Calculated results with some random noise added

approximate HSE06 predicts that a Si-on-N antisite defect complexed with an Al substitutional on Si in beta-Si3N4 (No. 176) has a pair binding energy (positive = bound) for (Al_Si-Si_N)^{2-} from Al_Si^{-} + Si_N^{-} of -0.93 eV. approximate HSE06 predicts that W on In's site next to a vacancy of Zn in InGaZnO4 (P2/m) (an ordered alloy) (remark: W_In(+3) may not be converged; the host may rearrange around v_Zn(+1); a lower state of v_Zn(+1) may be missing) has a pair binding energy (positive = bound) for Fermi level at the valence band maximum of -0.98 eV. approximate HSE06 gives a H interstitial complexed with a substitutional B impurity in cubic C (No. 227) a pair binding energy (positive = bound) for Fermi level in the middle of the gap of 1.76 eV. approximate HSE06 gives an O monovacancy complexed with a Li substitutional on Be in wurtzite BeO a pair binding energy (positive = bound) for (Li_Be-V_O)^{+} from Li_Be^{-} + V_O^{2+} of 1.97 eV. approximate HSE06 gives a Ca substitutional on Ga complexed with a C substitutional on N in hexagonal GaN (remark: C_N–Ca_Ga(+4) may not be converged; the host may rearrange around C_N(+3)) a pair binding energy (positive = bound) for Fermi level at the valence band maximum of 3.27 eV. approximate HSE06 predicts that a Zn monovacancy complexed with an Ag substitutional on Zn in zincite (ZnO) has a pair binding energy (positive = bound) for (Ag_Zn-V_Zn)^{-} from Ag_Zn^{0} + V_Zn^{-} of 0.67 eV. approximate HSE06 gives a Si substitutional on Y complexed with a Ca substitutional on Y in cubic Y2O3 (No. 206) a pair binding energy (positive = bound) for Fermi level in the middle of the gap of 0.58 eV. approximate HSE06 predicts that a Si substitutional on Hf complexed with a N substitutional on O in m-HfO2 (remark: N_O–Si_Hf(+5) can rearrange into a lower defect) has a pair binding energy (positive = bound) for (N_O-Si_Hf)^{5+} from N_O^{4+} + Si_Hf^{+} of 2.59 eV. approximate HSE06 gives La on Zr's site next to Sc on Zr's site in monoclinic ZrO2 (P21/c) (remark: the host may rearrange around La_Zr–Sc_Zr(0)) a pair binding energy (positive = bound) for neutral pair from neutral constituents of 1.72 eV. approximate HSE06 gives Ca on Ga's site next to Li on Ga's site in β-Ga2O3 (C2/m) a pair binding energy (positive = bound) for neutral pair from neutral constituents of 1.85 eV. approximate HSE06 gives P on Si's site next to interstitial Ni in diamond cubic Si (Fd-3m) a pair binding energy (positive = bound) for (P_Si-Ni_i)^{+} from P_Si^{+} + Ni_i^{0} of -0.02 eV. approximate HSE06 gives a Sc substitutional on Al complexed with a Ca substitutional on Al in w-AlN a pair binding energy (positive = bound) for neutral pair from neutral constituents of -0.02 eV. approximate HSE06 predicts that a Ti substitutional on Mg complexed with a Sc substitutional on Mg in rock-salt MgO has a pair binding energy (positive = bound) for (Sc_Mg-Ti_Mg)^{+} from Sc_Mg^{+} + Ti_Mg^{0} of 0.17 eV. approximate HSE06 gives Al on Ge's site next to Y on Ge's site in α-quartz GeO2 (P3121) (remark: Al_Ge–Y_Ge can rearrange into a lower defect; Y_Ge can rearrange into a lower defect) a pair binding energy (positive = bound) for Fermi level in the middle of the gap of -0.6 eV. approximate HSE06 predicts that a Sn substitutional on Ga complexed with a Si substitutional on As in ZB GaAs has a pair binding energy (positive = bound) for neutral pair from neutral constituents of 1.97 eV. approximate HSE06 gives N on C's site next to S on C's site in 4H-SiC (P63mc) a pair binding energy (positive = bound) for (N_C-S_C)^{2+} from N_C^{+} + S_C^{+} of -0.42 eV. approximate HSE06 gives a H interstitial complexed with an Al monovacancy in rhombohedral LaAlO3 a pair binding energy (positive = bound) for (V_Al-H_i)^{2-} from V_Al^{3-} + H_i^{+} of 2.27 eV. approximate HSE06 predicts that N on B's site next to N on B's site in h-BN (P63/mmc) has a pair binding energy (positive = bound) for (N_B-N_B)^{2+} from N_B^{+} + N_B^{+} of -1.43 eV. approximate HSE06 gives a Mg substitutional on Al complexed with a F substitutional on O in theta-Al2O3 (No. 12) a pair binding energy (positive = bound) for neutral pair from neutral constituents of 6.23 eV. approximate HSE06 gives a Si monovacancy complexed with an As substitutional on Si in zinc-blende SiGe (an ordered alloy) (remark: As_Si–v_Si(+1) can rearrange into a lower defect) a pair binding energy (positive = bound) for Fermi level at the valence band maximum of 0.06 eV. approximate HSE06 predicts that a N substitutional on O complexed with a Ga substitutional on Sn in alpha-SnO has a pair binding energy (positive = bound) for neutral pair from neutral constituents of 0.44 eV. approximate HSE06 gives a vacancy of Hf next to interstitial H in HfZrO4 (Pc) (an ordered alloy) (remark: the host may rearrange around v_Hf–H_i(+2); a lower state of v_Hf–H_i(+2) may be missing; v_Hf(0) can rearrange into a lower defect; the host may rearrange around v_Hf(0); v_Hf can rearrange into a lower defect) a pair binding energy (positive = bound) for (V_Hf-H_i)^{2+} from V_Hf^{0} + H_i^{+} + h⁺ of 1.6 eV. approximate HSE06 gives O on Se's site next to interstitial H in 2H-WSe2 (P63/mmc) a pair binding energy (positive = bound) for (O_Se-H_i)^{0} from O_Se^{0} + H_i^{0} of -0.12 eV. approximate HSE06 predicts that an Y substitutional on Ti complexed with an Al substitutional on Ti in anatase (TiO2) has a pair binding energy (positive = bound) for neutral pair from neutral constituents of 0.53 eV.